Estimates for ideal, clean interfaces

formula	theory	remark	work of separation [J m⁻²]
bcc Nb (110)/hexagonal CaAgAs (10-10) junction	surrogate r²SCAN+rVV10	this method failed a lab check: work of separation	2.82
P63/mmc Tc(10-10) on R32 Ni3Se2(10-11)	surrogate r²SCAN+rVV10	-	2.77
monoclinic Ni3Sn4 (001)/tetragonal SrHCl (001) junction	surrogate r²SCAN+rVV10	this method failed a lab check: work of separation	0.33
orthorhombic V3B4 (001)/tetragonal TiAlN2 (001) [rock salt (100)] junction	surrogate r²SCAN+rVV10	-	6.5